InGaP2/a-ScErO3 interface by ML-r²SCAN with hybrid band edges (remark: a learned potential made the glass; this method failed a lab check; 4f levels left out) => conduction band offset (ScErO3 relative to InGaP2) 1.88 eV
GaN/a-Hf0.9La0.1O1.95 interface by ML-r²SCAN with hybrid band edges (remark: a learned potential made the glass; this method failed a lab check) => conduction band offset (Hf0.9La0.1O1.95 relative to GaN) 1.88 eV
monoclinic K3Ag2 (001) (C2/c, monoclinic) by ML-r²SCAN => E_surf 0.16 J/m^2
Sn3Cr2O8 (C2221) by ML-HSE06 => ε_∞ 4.56
AlGeTaO6 (Pbcn), (010) surface, from the bulk band edges by ML-HSE06 => ionization energy 8.28 eV
rhombohedral ZnGeO2 (R3m, rhombohedral) by ML-r²SCAN => average linear thermal expansivity at T = 300 K 6.0 ppm/K
Mg4Rh5Ga (P4/mmm) by ML-GGA-PBEsol => estimated bandgap energy 0.00 eV
orthorhombic Pd5Cu2Ga (Pbam, orthorhombic) by ML-r²SCAN => bulk modulus K 172 GPa